| compound | symmetry | system | method | result |
|---|---|---|---|---|
| Al2HgS4 | No. 227 | - | ML-r2SCAN, of the electrons alone, at long wavelengths | refractive index 2.60 |
| Ba3Hf2Se7 | No. 14 | - | ML-r2SCAN | hole density of states mass 2.05 m_e |
| Br2CdMnO8P2V | No. 2 | - | ML-r2SCAN+U | elastic constant (C12) 41 GPa |
| La2Ni3P | No. 166 | - | ML-r2SCAN | permittivity at 633 nm (ε1) 1.1 |
| Pm-3m Ti3InN(111) on P63/mmc Ti2AlC(0001) | - | - | ML-r2SCAN+rVV10 | shortest distance across 2.54 Å |
| In4Sc4Y3 | No. 71 | - | ML-r2SCAN | reflectance (650 nm) 53.7 % |
| Ca3Al3SbSi2O14 | P321 | (10-11) surface | ML-r2SCAN | filled surface states above valence top 1.40 eV |
| NaSCN·2H2O | P-1 | - | ML-r2SCAN shifted to the HSE06 gap | Abbe number 38.7 |
| CoGaN2 | No. 160 | - | ML-HSE06 | magnetic moment 0.001 μB/atom |
| Pd2Rh3Zn2 | No. 12 | - | ML-r2SCAN | interband ε2 (0.75 eV) 90 |
| SnAgSe2 | R-3m | - | ML-r2SCAN | lowest plasmon 3.2 eV |
| Ba3O9Ti2Zr | No. 164 | - | ML-r2SCAN + SOC | valence spin splitting 0.00 meV |
| B2CaFeIr4MgRh | No. 189 | - | ML-r2SCAN | interband ε2 (0.75 eV) 36.0 |
| Cl6Cs2TlY | No. 148 | - | ML-r2SCAN+rVV10 | hole mass (along c) 1.63 m_e |
| MgMn12Zn3Cu10Ir2 | Pm | - | ML-r2SCAN | states at Fermi level with spin-orbit coupling 0.422 per eV per atom |
| AlCo6Ga10NSc | No. 74 | - | ML-r2SCAN | volume 13.4 Å³/atom |